Rough figures, taken from calculations and perturbed at random.

The entry for W(Hf)–V(Zr) in HfZrO4 (Pc, no. 7, ordered alloy phase) (remark: a level of W_Hf–v_Zr may be missing) records the approximate HSE06 metastable trap depth E_c − E_t (5−/6−) as -0.03 eV.
Based on approximate HSE06, the metastable trap depth E_c − E_t (−/2−) for Cl(O)–Ta(Zr) in baddeleyite (ZrO2) is estimated at about 0.43 eV.
Density functional theory with approximate HSE06 puts the metastable trap depth E_c − E_t (−/2−) for Ga on Hf's site next to Ga on Hf's site in HfZrO4 (Pc, an ordered alloy) at about 4.77 eV.
The metastable trap depth E_c − E_t (2+/+) for Cd(In)–V(P) in ZB InP, according to approximate HSE06, is about 0.92 eV.
